1. LaRuSbF (P4/nmm): ML-DFT-r2SCAN interband ε2 (1 eV) 7.2